Calculated results with some random noise added

Q: What does approximate HSE06 give for Ar hopping between interstitial positions in bixbyite Sc2O3 (neutral)?
A: The three-dimensional migration energy is 2.23 eV.

Q: What does approximate r2SCAN give for Br hopping between interstitial positions in 3C-SiC (-1 charge state) (remark: The final single points moved r2SCAN's barrier by -0.14 eV, so it depends on the k-points, or on which electronic state a run finds)?
A: The three-dimensional migration energy is 1.23 eV.